Ba$_2$F$_7$Mn [C2/m, no. 12] by ML-HSE06 => predicted band gap 4.05 eV
amorphous W59Si22Ge19 oxide by ML-r²SCAN+rVV10 (remark: a learned potential made the glass) => formation energy -2.26 eV/atom
Mn4Co7SnGe2 [P42/mmc], neutral Mn vacancy, Mn-rich by ML-r²SCAN => formation energy 1.79 eV
amorphous (Y$_2$O$_3$)$_{0.302}$(SiO$_2$)$_{0.376}$(TiO$_2$)$_{0.282}$(Al$_2$O$_3$)$_{0.04}$ by ML-r²SCAN (remark: a learned potential made the glass) => predicted gap with tail states 3.49 eV
K$_2$SiZn [Cmcm, no. 63] by ML-r²SCAN => electronic permittivity 8.4
film of Ir (110) on SrZrN$_2$ (10-14) by ML-r²SCAN+rVV10 with HSE06 band edges (remark: this method failed a lab check) => electron barrier -0.01 eV
Nb$_4$N$_5$/ZnO (10-10) interface by ML-r²SCAN with HSE06 band edges (remark: this method failed a lab check) => electron barrier -0.07 eV
Ta [Im-3m, no. 229], dilute Pd dopant by ML-r²SCAN => heat of solution from its element -0.74 eV